# Predictions of a model fitted to DFT for possibly hypothetical materials (not first-principles results)

## C3S (space group P4/nmm), point defect V_{O} (q = 0), O-rich regime
ML-DFT-r2SCAN results
defect formation enthalpy ΔHf: 6.36 eV